a-Se₅₉P₂₈Si₇Ga₆ by ML-r2SCAN with HSE06's shift (remark: a learned potential made the glass; this method failed a lab check) → predicted Tauc bandgap Eg 1.81 eV
a-Se₇₅Sb₁₉Ge₆ by ML-r2SCAN with HSE06's shift (remark: a learned potential made the glass; this method failed a lab check) → predicted Tauc bandgap Eg 1.35 eV
a-As₅₆Te₄₄ by ML-r2SCAN with HSE06's shift (remark: a learned potential made the glass; this method failed a lab check) → predicted Tauc bandgap Eg 0.68 eV
amorphous Hf50Si41Mo9 oxide by ML-r2SCAN with HSE06's shift (remark: a learned potential made the glass; this method failed a lab check) → predicted Tauc bandgap Eg 4.39 eV
amorphous HfO₂/Al₂O₃-doped ZrO₂ (19.7 mol% HfO₂ and 3.6 mol% Al₂O₃) by ML-r2SCAN with HSE06's shift (remark: a learned potential made the glass; this method failed a lab check) → predicted Tauc bandgap Eg 5.15 eV
amorphous Ti63Ge28Hf9 oxide by ML-r2SCAN with HSE06's shift (remark: a learned potential made the glass; this method failed a lab check) → predicted Tauc bandgap Eg 4.22 eV
a-Se₄₃Ge₃₆Te₂₁ by ML-r2SCAN with HSE06's shift (remark: a learned potential made the glass; this method failed a lab check) → predicted Tauc bandgap Eg 0.94 eV
a-CaO-GeO₂ (45 mol% GeO₂, balance CaO) by ML-r2SCAN with HSE06's shift (remark: a learned potential made the glass; this method failed a lab check) → predicted Tauc bandgap Eg 4.62 eV
a-La₄₈Te₄₇Si₅ by ML-r2SCAN with HSE06's shift (remark: a learned potential made the glass; this method failed a lab check) → predicted Tauc bandgap Eg 2.05 eV
amorphous Al60Si24Y16 oxide by ML-r2SCAN with HSE06's shift (remark: a learned potential made the glass; this method failed a lab check) → predicted Tauc bandgap Eg 6.15 eV
a-Te₇₂S₁₅Sb₁₃ by ML-r2SCAN with HSE06's shift (remark: a learned potential made the glass; this method failed a lab check) → predicted Tauc bandgap Eg 0.56 eV
a-Al₂O₃-Nb₂O₅ (46 mol% Nb₂O₅, balance Al₂O₃) by ML-r2SCAN with HSE06's shift (remark: a learned potential made the glass; this method failed a lab check) → predicted Tauc bandgap Eg 4.37 eV
amorphous Hf73Al14Ba13 oxide by ML-r2SCAN with HSE06's shift (remark: a learned potential made the glass; this method failed a lab check) → predicted Tauc bandgap Eg 5.58 eV
a-Ta₂O₅-Al₂O₃-Bi₂O₃ (25 mol% Al₂O₃ and 14 mol% Bi₂O₃, balance Ta₂O₅) by ML-r2SCAN with HSE06's shift (remark: a learned potential made the glass; this method failed a lab check) → predicted Tauc bandgap Eg 4.56 eV
a-As₈₇Mg₇Sn₆ by ML-r2SCAN with HSE06's shift (remark: a learned potential made the glass; this method failed a lab check) → predicted Tauc bandgap Eg 0.87 eV
amorphous In₂O₃/Nb₂O₅-doped HfO₂ (11.4 mol% In₂O₃ and 9 mol% Nb₂O₅) by ML-r2SCAN with HSE06's shift (remark: a learned potential made the glass; this method failed a lab check) → predicted Tauc bandgap Eg 4.34 eV